Compound	Symmetry	Case	Theory	Remark	Result
Sn2MoO7	P1	Sn vacancy, in the growth that favours it most	ML-r²SCAN with HSE06 band edges	further charges may be stable	defect formation energy with EF halfway between the VBM and CBM 5.96 eV
Hf3GeO8	P-43m	interstitial Ni	an ML model of the study of a defect (r²SCAN, against HSE06's band edges)	further charges may be stable	defect formation enthalpy at mid-gap EF under the growth conditions most favourable to the defect 3.80 eV
YNiSb	F-43m	Ni vacancy, in the growth that favours it most	ML-r²SCAN with HSE06 band edges	further charges may be stable	defect formation energy with EF halfway between the VBM and CBM 0.16 eV
tetragonal copper aluminum sulfide	I-42d	ruthenium at the copper position, at the chemical potential limit most favorable to the defect	ML-r²SCAN with HSE06 band edges	further charges may be stable	defect formation energy with EF halfway between the VBM and CBM 2.55 eV
trigonal Cd3Te2S	P3m1	fluorine at the sulfur position	an ML model of the study of a defect (r²SCAN+rVV10, against HSE06's band edges)	further charges may be stable	defect formation enthalpy at mid-gap EF under the growth conditions most favourable to the defect 0.92 eV
monoclinic Sc2GeO5	C2/c	tantalum at the germanium position	an ML model of the study of a defect (r²SCAN, against HSE06's band edges)	further charges may be stable	defect formation enthalpy at mid-gap EF under the growth conditions most favourable to the defect 0.29 eV
rhombohedral cuprous aluminate	R-3m	chlorine at the oxygen position, at the chemical potential limit most favorable to the defect	ML-r²SCAN with HSE06 band edges	further charges may be stable	defect formation energy with EF halfway between the VBM and CBM 4.71 eV
cubic RhSbSe	P213	interstitial hydrogen, at the chemical potential limit most favorable to the defect	ML-r²SCAN with HSE06 band edges	further charges may be stable	defect formation energy with EF halfway between the VBM and CBM 1.31 eV
InSe	R3m	F on Se's site, in the growth that favours it most	ML-r²SCAN+rVV10 with HSE06 band edges	further charges may be stable	defect formation energy with EF halfway between the VBM and CBM 1.11 eV
tetragonal ordered Sn0.25Ge0.5Si0.25	I-42d	interstitial hydrogen	an ML model of the study of a defect (r²SCAN, against HSE06's band edges)	further charges may be stable	defect formation enthalpy at mid-gap EF under the growth conditions most favourable to the defect 1.88 eV
rankinite (tricalcium disilicate)	-	copper at the calcium position	an ML model of the study of a defect (r²SCAN, against HSE06's band edges)	further charges may be stable	defect formation enthalpy at mid-gap EF under the growth conditions most favourable to the defect 0.80 eV
orthorhombic PrTeI	Pmmn	interstitial boron	an ML model of the study of a defect (r²SCAN+rVV10, against HSE06's band edges, with one trapped carrier's self-interaction removed)	further charges may be stable	defect formation enthalpy at mid-gap EF under the growth conditions most favourable to the defect 3.36 eV
tetragonal ordered In0.5Al0.5P	P-4m2	silver at the indium position	an ML model of the study of a defect (r²SCAN, against HSE06's band edges, with one trapped carrier's self-interaction removed)	further charges may be stable	defect formation enthalpy at mid-gap EF under the growth conditions most favourable to the defect 1.47 eV
tetragonal MoLi2N2O9	I-4	native nitrogen interstitial, at the chemical potential limit most favorable to the defect	ML-r²SCAN with HSE06 band edges	further charges may be stable	defect formation energy with EF halfway between the VBM and CBM 4.01 eV
orthorhombic Nb3LaO9	Pnma	iodine at the oxygen position, at the chemical potential limit most favorable to the defect	ML-r²SCAN with HSE06 band edges	further charges may be stable	defect formation energy with EF halfway between the VBM and CBM 1.32 eV
GaSe	P-6m2	P on Se's site, in the growth that favours it most	ML-r²SCAN+rVV10 with HSE06 band edges	further charges may be stable	defect formation energy with EF halfway between the VBM and CBM 0.54 eV
CaGa2As2	R-3m	C on As's site, in the growth that favours it most	ML-r²SCAN with HSE06 band edges	further charges may be stable	defect formation energy with EF halfway between the VBM and CBM 1.14 eV
orthorhombic ZnDy2S4	Pnma	nitrogen at the sulfur position, at the chemical potential limit most favorable to the defect	ML-r²SCAN with HSE06 band edges	further charges may be stable	defect formation energy with EF halfway between the VBM and CBM 1.41 eV
monoclinic Sr3Ba2As4	P21/c	carbon at the arsenic position, at the chemical potential limit most favorable to the defect	ML-r²SCAN+rVV10 with HSE06 band edges	further charges may be stable	defect formation energy with EF halfway between the VBM and CBM 3.43 eV
FeVO4	I41/a	Fe on V's site, in the growth that favours it most	ML-r²SCAN with HSE06 band edges	further charges may be stable	defect formation energy with EF halfway between the VBM and CBM 1.62 eV
AgPaO3	C2/m	interstitial Pa, in the growth that favours it most	ML-r²SCAN with HSE06 band edges	further charges may be stable	defect formation energy with EF halfway between the VBM and CBM 5.58 eV
cubic SnCa3O	Pm-3m	interstitial hydrogen	an ML model of the study of a defect (r²SCAN, against HSE06's band edges)	further charges may be stable	defect formation enthalpy at mid-gap EF under the growth conditions most favourable to the defect 1.39 eV
SrPb2NdAlTi3O12	C2/c	Ta on Ti's site	an ML model of the study of a defect (r²SCAN, against HSE06's band edges)	further charges may be stable	defect formation enthalpy at mid-gap EF under the growth conditions most favourable to the defect -0.45 eV
tetragonal calcium tungsten oxide	I41/a	interstitial hydrogen	an ML model of the study of a defect (r²SCAN, against HSE06's band edges)	further charges may be stable	defect formation enthalpy at mid-gap EF under the growth conditions most favourable to the defect 1.03 eV
monoclinic Na3SbO	Cm	interstitial hydrogen	an ML model of the study of a defect (r²SCAN+rVV10, against HSE06's band edges)	further charges may be stable	defect formation enthalpy at mid-gap EF under the growth conditions most favourable to the defect 1.10 eV
rhombohedral magnesium indium oxide	R3m	indium antisite on the magnesium site, at the chemical potential limit most favorable to the defect	ML-r²SCAN with HSE06 band edges	further charges may be stable	defect formation energy with EF halfway between the VBM and CBM -1.58 eV
Li4Ta3NbO12	R3	Re on Ta's site	an ML model of the study of a defect (r²SCAN, against HSE06's band edges)	further charges may be stable	defect formation enthalpy at mid-gap EF under the growth conditions most favourable to the defect 0.10 eV
HgCd3S4	P-43m	Sb on S's site	an ML model of the study of a defect (r²SCAN+rVV10, against HSE06's band edges, with one trapped carrier's self-interaction removed)	further charges may be stable	defect formation enthalpy at mid-gap EF under the growth conditions most favourable to the defect 2.27 eV
Ag3AsO4	Pmn21	Ag vacancy, in the growth that favours it most	ML-r²SCAN+rVV10 with HSE06 band edges	further charges may be stable	defect formation energy with EF halfway between the VBM and CBM 0.98 eV
monoclinic MgCa6Ba2O9	P2/m	barium antisite on the calcium site, at the chemical potential limit most favorable to the defect	ML-r²SCAN with HSE06 band edges	further charges may be stable	defect formation energy with EF halfway between the VBM and CBM 0.72 eV
triclinic Cd4Ge3Pt3Se3S13	P-1	native germanium interstitial, at the chemical potential limit most favorable to the defect	ML-r²SCAN+rVV10 with HSE06 band edges	further charges may be stable	defect formation energy with EF halfway between the VBM and CBM 2.09 eV
cubic ordered In0.75Ga0.25As	P-43m	interstitial hydrogen	an ML model of the study of a defect (r²SCAN+rVV10, against HSE06's band edges)	further charges may be stable	defect formation enthalpy at mid-gap EF under the growth conditions most favourable to the defect 1.52 eV